# Output of a DFT surrogate for real and hypothetical materials (not first-principles results)

We ran ML-HSE06 on a learned potential's paths on F vacancy (V$_{F}$) diffusion in triclinic CaSb$_{2}$F$_{12}$ (P$\bar{1}$) (ion charge: -1, path: the easiest) and found that its migration barrier is 0.42 eV.
We ran ML-r²SCAN on a learned potential's paths on O vacancy (V$_{O}$) diffusion in monoclinic MgCr$_{2}$Ge$_{4}$O$_{12}$ (C2) (ion charge: -2, path: the easiest) and found that its migration barrier is 0.75 eV.